Formula & Symmetry & Case & Functional & Remark & Result \\
\hline
AgBTe2 & I-42d & - & ML-TASK & - & predicted band gap E$_g$ 1.88 eV \\
Rb2Cd3In & Pmma & - & ML-r2SCAN & - & enthalpy of formation -0.15 eV atom⁻¹ \\
Sn2MoRuO8 & R3m & - & ML-HSE06 & - & m$_e$* 2.73 m0 \\
AgCuAu2S2 & C2/m & - & ML-r²SCAN+rVV10 & - & hole effective mass m$_h$* 0.51 m0 \\
MgCr$_3$Ru$_4$(BO$_3$)$_8$ & R$\bar{3}$ & neutral O vacancy, in the oxygen-rich limit & ML-r2SCAN & - & defect formation enthalpy ΔH$_f$ 5.17 eV \\
ZnS/ZnS0.8125Te0.1875 on Si0.875Sn0.125(110) & - & - & ML-HSE06 + SOC & this method failed a lab check & CBO (ZnS$_{0.8125}$Te$_{0.1875}$ relative to ZnS) -0.01 eV \\
P4/mmm TaRu(101) on P63/mmc Zr(10-10) & - & - & ML-r²SCAN+rVV10 & this method failed a lab check & work of separation per unit area 4.31 J/m² \\
In0.0625Al0.3125Ga0.625Sb/In0.375Al0.625Sb on InAs0.5Sb0.5(001) & - & - & ML-HSE06 + SOC & this method failed a lab check & CBO (In$_{0.375}$Al$_{0.625}$Sb relative to In$_{0.0625}$Al$_{0.3125}$Ga$_{0.625}$Sb) 0.40 eV \\
CsInGa2Cl8 & R-3 & - & ML-r²SCAN+rVV10 & - & m$_e$* 0.74 m0 \\
nickel & Fm$\bar{3}$m & isolated Pt solute atom & ML-r2SCAN & - & solution enthalpy referenced to the pure solute element -0.13 eV \\
Pd$_3$Sr–amorphous hafnium silicate interface & - & - & ML-r2SCAN & a learned potential made the glass; this method failed a lab check & metal gate effective work function 4.04 eV \\
KLiS (potassium lithium sulfide) & P6$_3$/mmc & - & ML-HSE06 & - & predicted band gap E$_g$ 4.00 eV \\
KCuZrTe$_3$ (potassium copper zirconium telluride) & Fm$\bar{3}$m & - & ML-r2SCAN & - & predicted band gap E$_g$ 0.00 eV \\
TaVO$_3$ (tantalum vanadium oxide) & R3c & at a temperature of 300 K & ML-r2SCAN & - & phonon thermal conductivity of the isotopically pure crystal 13.1 W/m·K \\
LiMnSe$_2$O$_8$ & P$\bar{1}$ & - & ML-r²SCAN+U & - & enthalpy of formation -1.24 eV atom⁻¹ \\
crystalline W$_3$TiC$_4$–amorphous zirconia interface & - & - & ML-r2SCAN & a learned potential made the glass; this method failed a lab check & metal gate effective work function 4.17 eV \\
CsZnPH$_4$Br$_4$ & P2$_1$/c & (11$\bar{2}$) surface plane & ML-r2SCAN & - & surface formation energy 0.10 J/m² \\
Ba$_3$CaSi$_4$Ag$_8$Se$_{12}$S$_4$ & P$\bar{1}$ & - & ML-r²SCAN and HSE06 & - & static k value 12.6 \\
GaSe$_2$ (gallium selenide) & P1 & Sb incorporated on the Se sublattice, in the growth limit that most favours this defect & ML-r²SCAN+rVV10 with HSE06 band edges & further charges may be stable & defect formation energy with E$_F$ halfway between the VBM and CBM 1.15 eV \\
Cu$_6$Ge$_2$SeS$_7$ & Cmmm & - & ML-r2SCAN & - & bulk modulus 81 GPa \\
AgInSnTe$_4$ (silver indium tin telluride) & P222$_1$ & - & ML-r²SCAN+rVV10 & - & bulk modulus 28.7 GPa \\
hexagonal lithium arsenide (0001) deposited on tetragonal bismuth oxyiodide (001) & - & - & ML-r²SCAN+rVV10 with HSE06 band edges & - & VBO (Li$_3$As relative to BiOI) 2.55 eV \\
In$_2$FeMo$_2$N$_2$ (indium iron molybdenum nitride) & P1 & neutral Fe vacancy, in the iron-rich limit & ML-r2SCAN & - & defect formation enthalpy ΔH$_f$ 0.58 eV \\
SrLa2PtO5 & P4/mbm & - & ML-r2SCAN & - & high-frequency dielectric constant ε$_∞$ 5.22 \\
MgMn$_4$Fe$_7$Ge$_5$ (magnesium manganese iron germanide) & I4$_1$md & - & ML-r2SCAN & - & predicted band gap E$_g$ 0.00 eV \\
PdIrWO$_6$ (palladium iridium tungsten oxide) & P$\bar{3}$1c & Ir_W–W_Ir double antisite, charge: 0 & ML-r2SCAN & - & E$_f$ (close antisite pair) 0.56 eV \\
Cd$_2$(SeO$_4$)(OH)$_2$ & C2/c & - & ML-HSE06 & - & enthalpy of formation -1.04 eV atom⁻¹ \\
Sr$_3$Sc$_2$Si$_4$Sn$_2$Pt$_2$ & C2/m & - & ML-r2SCAN & - & ħω_p 2.56 eV \\
Pb$_2$ScUS$_6$ (lead scandium uranium sulfide) & P2$_1$/c & antisite U on the S sublattice & ML-HSE06 & further charges may be stable & acceptor level (0/-1) above E$_v$ 1.54 eV \\
melt-quenched amorphous Al$_{19.5}$Si$_{12.7}$Sc$_{5.2}$O$_{62.5}$ & - & - & an ML model of a learned potential & - & density 2.75 g/cm3 \\
Cu$_3$Au (111)–hafnium oxide ($\bar{1}$11) (baddeleyite structure) interface & - & - & ML-r²SCAN+rVV10 with HSE06 band edges & - & n-type barrier height 2.10 eV \\
germanium–In$_{0.4375}$Ga$_{0.5625}$P heterointerface (substrate: GaAs(001)) & - & - & ML-HSE06 + SOC & this method failed a lab check & VBO (Ge relative to In$_{0.4375}$Ga$_{0.5625}$P) 0.98 eV \\